Estimates for ideal, clean interfaces

formula & method & remark & result \\
\hline
YTaO₄ (1̄11)/Y (0001) interface & ML-predicted r²SCAN+rVV10 & this method failed a lab check: a work of adhesion's change between two substrates & work of separation (WoS) 1.9 J m-2 \\
Hf₂S (0001) (P6₃/mmc)/TiO₂ (110) (P4₂/mnm) junction & ML-predicted r²SCAN+rVV10 & this method failed a lab check: work of separation & work of interfacial separation 3.6 J m-2 \\
TaB (010) (Cmcm)/Bi (0001) (R3̄m) junction & ML-predicted r²SCAN+rVV10 & - & work of interfacial separation 2.1 J m-2 \\
NbRh₃ (110) (Pm3̄m)/HfSi (110) (Pnma) junction & ML-predicted r²SCAN+rVV10 & - & work of interfacial separation 4.9 J m-2 \\
P21/c MoO2(010) on P-3m1 Sc2C(10-10) & ML-predicted r²SCAN+rVV10 & - & work of interfacial separation 2.6 J m-2 \\
CoPt (001) (P4/mmm)/LaPt₂ (111) (Fd3̄m) junction & ML-predicted r²SCAN+rVV10 & - & work of interfacial separation 3.6 J m-2 \\
P63/mmc Dy(10-10) on P43212 ZnP2(001) & ML-predicted r²SCAN+rVV10 & this method failed a lab check: work of separation & work of interfacial separation 2.3 J m-2 \\
Cu (100) (Fm3̄m)/LiOH (001) (P4/nmm) junction & ML-predicted r²SCAN+rVV10 & this method failed a lab check: work of separation & work of interfacial separation 0.4 J m-2 \\
Hf₃Ge₂ (100) (P4/mbm)/Ba₂OTe (001) (P4/nmm) junction & ML-predicted r²SCAN+rVV10 & this method failed a lab check: work of separation & work of interfacial separation 1.1 J m-2 \\
PdCoO₂ (011̄2) (R3̄m)/ZnCl₂ (110) (Pna2₁) junction & ML-predicted r²SCAN+rVV10 & this method failed a lab check: work of separation & work of interfacial separation 0.7 J m-2 \\
MoO₂ (101) (P4₂/mnm)/IrF₃ (0001) (R3̄c) junction & ML-predicted r²SCAN+rVV10 & this method failed a lab check: work of separation & work of interfacial separation 1.8 J m-2 \\
YIr₂ (100) (Fd3̄m)/Pt (111) (Fm3̄m) junction & ML-predicted r²SCAN+rVV10 & - & work of interfacial separation 4.1 J m-2 \\